{"formula": "hexagonal BeO(10-10)/cubic Sc2O3(100) interface", "xc": "ML-r²SCAN+rVV10 with HSE06 band edges", "VBO (BeO relative to Sc2O3) [eV]": -0.81}
{"formula": "cubic ScN(100)/cubic SnTe(100) interface", "xc": "ML-r²SCAN+rVV10 with HSE06 band edges", "VBO (ScN relative to SnTe) [eV]": -0.92}
{"formula": "cubic NaCl(100)/tetragonal KAgO(110) interface", "xc": "ML-r²SCAN+rVV10 with HSE06 band edges", "VBO (NaCl relative to KAgO) [eV]": -2.38}
{"formula": "cubic CdTe(100)/rhombohedral Ca2Pt3O8(0001) interface", "xc": "ML-r²SCAN+rVV10 with HSE06 band edges", "VBO (CdTe relative to Ca2Pt3O8) [eV]": 0.85}
{"formula": "orthorhombic SrHfO3(101)/monoclinic Ta2O5(111) interface", "xc": "ML-r²SCAN+rVV10 with HSE06 band edges", "VBO (SrHfO3 relative to Ta2O5) [eV]": 0.41}
{"formula": "orthorhombic FeSe2(010)/rhombohedral ZnPtF6(01-12) interface", "xc": "ML-r²SCAN+rVV10 with HSE06 band edges", "VBO (FeSe2 relative to ZnPtF6) [eV]": 2.70}
{"formula": "post-perovskite CaPtO3(110)/tetragonal HfO2(001) interface", "xc": "ML-r²SCAN+rVV10 with HSE06 band edges", "VBO (CaPtO3 relative to HfO2) [eV]": 1.92}
{"formula": "cubic ErAuSn(110)/TiO2(101) (P4_2/mnm) interface", "xc": "ML-r²SCAN+rVV10 with HSE06 band edges", "remark": "4f levels left out", "VBO (ErAuSn relative to TiO2) [eV]": 3.07}